A fitted model's guesses for known or invented materials (not calculations):

[ML-r2SCAN with HSE06 band edges] Si₃N₄ in P6₃/m, no. 176, N on the Si site, in the growth limit that most favours this defect (remark: further charges may be stable): formation energy (charge 0, Fermi level at VBM) = 8.5 eV